These calculated values have been blurred a little, so none is exact.

Approximate HSE06+SOC band offset CBM(ZnSe0.25Te0.75) − CBM(In0.1875Ga0.8125As0.4375Sb0.5625) for In0.1875Ga0.8125As0.4375Sb0.5625/ZnTe0.75Se0.25 grown on GaSb(110) (remark: this method failed a lab check: barrier for electrons): 0.56 eV.
Modelling Ge0.03125Si0.96875/Ge0.21875Si0.78125 grown on Si(001) with approximate HSE06+SOC, one finds that the band offset CBM(Si0.78125Ge0.21875) − CBM(Si0.96875Ge0.03125) is 0.02 eV.
When Mg0.375Zn0.625S/GaP0.4375As0.5625 grown on ZnS0.4375Se0.5625(110) (remark: this method failed a lab check: barrier for electrons) is treated with approximate HSE06+SOC, the band offset CBM(GaAs0.5625P0.4375) − CBM(Zn0.625Mg0.375S) is -0.3 eV.
Question: For Ge/Si on Ge(110), what is the band offset CBM(Si) − CBM(Ge) in approximate HSE06+SOC? Answer: about -0.42 eV.
Property: band offset CBM(β-Al1.5Ga0.5O3) − CBM(β-Ga2O3); system: β-Ga2O3/β-Al1.5Ga0.5O3 on β-Al1.25In0.25Ga0.5O3(−201); approximate dielectric-dependent hybrid+SOC value: about 1.26 eV.
The approximate dielectric-dependent hybrid+SOC prediction for the band offset CBM(β-Al0.5Ga1.5O3) − CBM(β-Al1.25In0.25Ga0.5O3) of β-Al1.25In0.25Ga0.5O3/β-Ga1.5Al0.5O3 grown on β-Ga2O3(001) is about -0.51 eV.
For the band offset CBM(BaZr0.5Ti0.5O3) − CBM(Ca0.5Pb0.5TiO3) of Ca0.5Pb0.5TiO3/BaZr0.5Ti0.5O3 on CaHfO3(001) (remark: this method failed a lab check: barrier for electrons), approximate dielectric-dependent hybrid+SOC yields 0.3 eV.
